compound & symmetry & system & functional & remark & result \\
\hline
orthorhombic Cs$_2$Se$_3$(110)/chalcopyrite CuAlTe$_2$(110) heterostructure & - & - & ML-r2SCAN+rVV10 with HSE06 band edges & - & valence band offset E$_v$(film) − E$_v$(substrate) -0.43 eV \\
Si$_4$S$_9$ & Pca2$_1$ & F$_\text{S}$ & ML-HSE06 & further charges may be stable & (1+/0) charge transition level above the VBM 1.54 eV \\
GeV$_2$O$_6$ & P-31m & Va$_\text{O}^{0}$, O-rich & ML-r²SCAN & - & formation enthalpy 3.72 eV \\
Li2Ti4O9 & C2/m & (20-1) surface & ML-r²SCAN & - & surface formation energy 0.74 J m-2 \\
amorphous Ti84Bi16 oxide & - & - & ML-r2SCAN+rVV10 & a learned potential made the glass & per-atom formation energy -3.04 eV per atom \\
Ba2TeS & Pmmn & at 300 K & ML-r2SCAN+rVV10 & - & isotopically pure lattice thermal conductivity 3.5 W/(m·K) \\
NdSbO$_4$ & C2/c & v$_\text{Nd}^{0}$, Nd-rich & ML-r²SCAN & - & formation enthalpy 14.91 eV \\
P-3m1 Hf2N2S(0001) on R-3m Sr3V2O8(0001) & - & - & ML-r2SCAN+rVV10 with HSE06 band edges & - & valence band offset E$_v$(film) − E$_v$(substrate) 3.07 eV \\
Ag(111) in contact with LiNbO$_3$(11−20) (lithium niobate type) & - & - & ML-r2SCAN+rVV10 with HSE06 band edges & - & n-type Schottky barrier height 0.77 eV \\
Tl$_6$CoBr$_{10}$ & P-1 & - & ML-r2SCAN+rVV10 & without LO-TO splitting & highest optical phonon frequency at Γ 200 cm^-1 \\
NbPO4 & C2/c & - & ML-HSE06 & - & optical dielectric constant 4.49 \\
Sr0.5Ca0.5Zr0.25Ti0.75O3/KNbO3 on Ca0.5Pb0.5HfO3(001) & - & - & an ML model of a dielectric-dependent hybrid + spin-orbit coupling & this method failed a lab check & valence band offset E$_v$(first layer) − E$_v$(second layer) -0.12 eV \\
MgSTe (Te fraction 0.5625)/InAsP (P fraction 0.1875) heterojunction, strained to GaSb (001) & - & - & ML-HSE06 + spin-orbit coupling & this method failed a lab check & valence band offset E$_v$(first layer) − E$_v$(second layer) -0.84 eV \\
ZrSiS contact to PdSe$_2$ monolayer & - & - & ML-r2SCAN+rVV10 & - & rigid work of separation 0.28 J m-2 \\
amorphous (In$_2$O$_3$)$_{0.42}$(B$_2$O$_3$)$_{0.36}$(Al$_2$O$_3$)$_{0.22}$ & - & - & ML-r2SCAN+rVV10 & a learned potential made the glass & Young's modulus of elasticity 94 GPa \\
(111)-oriented Mn$_2$TiGa surface & P4/mmm & - & ML-r2SCAN+rVV10 & - & E$_{vac}$ − E$_F$ 4.52 eV \\